crystal; symmetry; theory; excess of the smallest direct bandgap over the fundamental bandgap at the DD-r2SCANH level [eV]
Cs5Y2Sc3F20; P4/mbm; ML-DD-r2SCANH with spin-orbit coupling; 0.007
TaVO5; Cm; ML-DD-r2SCANH with spin-orbit coupling; 0.139
Sr9Ag2Mg4O14; C2/m; ML-DD-r2SCANH with spin-orbit coupling; 0.107
LiNb3Te6S2; P2_1/c; ML-DD-r2SCANH with spin-orbit coupling; 0.082